ML estimates for known or invented materials (not calculations)

According to ML-r2SCAN with HSE06 band edges, a Ta-on-Hf substitution (TaHf) in monoclinic HfGe2O6 (C2/c, #15) (remark: further charges may be stable) has a transition level ε(0/-1) measured from the VBM of 5.04 eV.